Rough figures, taken from calculations and perturbed at random.

In the case of Pb in place of Ge or Si at the interface of Si0.75Ge0.25 on Si(001) (1.69×10¹⁴ per cm²) (remark: the alloy is an ordered stand-in), the energy relative to the main interface site (in place of Si, in the interior of Si) from approximate r2SCAN meta-GGA is about 0.1 eV.
As for C replacing As or P at the interface of In0.5Al0.5As grown on InP(001) (incorporated dose: 1.43x10^14 at/cm2), the energy relative to the main interface site (in place of P, in the interior of InP) with approximate HSE06 hybrid DFT comes out at 0.4 eV.
According to approximate HSE06 hybrid DFT, the energy relative to the main interface site (in place of Ga, in the first atomic layer of GaAs) for Fe replacing Al or Ga at the interface of Al0.25Ga0.75As grown on GaAs(001) (incorporated dose: 1.56x10^14 at/cm2) equals -0.04 eV.
For the energy relative to the main interface site (in place of Al, in the interior of Al0.25Ga0.75N) for Si replacing Al or Ga at the interface of Al0.25Ga0.75N grown on GaN(0001) (incorporated dose: 2.85x10^14 at/cm2), the approximate HSE06 hybrid DFT value is 0.0 eV.
Method: approximate r2SCAN meta-GGA; property: energy relative to the main interface site (in place of Si, in the second atomic layer of Si0.25Ge0.75); structure: Ge on (001)-oriented Si0.25Ge0.75 with P occupying Ge or Si lattice sites at the interface (incorporated dose: 1.59x10^14 at/cm2) (remark: the alloy is an ordered stand-in); value: 0.1 eV.
System: Se in place of Ge or Si at the interface of Si0.75Ge0.25 on Si(110) (1.19×10¹⁴ per cm²) (remark: the alloy is an ordered stand-in); functional: approximate r2SCAN meta-GGA; energy relative to the main interface site (in place of Si, in the interior of Si): 0.04 eV.
The predicted energy relative to the main interface site (as an interstitial, in the interior of Si) for interstitial F at the Si/Si0.75Ge0.25(001) interface (incorporated dose: 1.66x10^14 at/cm2) (remark: the alloy is an ordered stand-in), using approximate r2SCAN meta-GGA, is about -0.02 eV.
Method: approximate r2SCAN meta-GGA; property: energy relative to the main interface site (in place of Ga, in the interior of GaAs); structure: Mg replacing Al or Ga at the interface of Al0.5Ga0.5As grown on GaAs(001) (incorporated dose: 1.56x10^14 at/cm2); value: about 0.03 eV.
For reference, the approximate r2SCAN meta-GGA energy relative to the main interface site (in place of As, in the seventh atomic layer of In0.5Ga0.5As) for substitutional Te on the As site at the In0.5Al0.5As/In0.5Ga0.5As(001) interface (incorporated dose: 1.44x10^14 at/cm2) is about -0.09 eV.
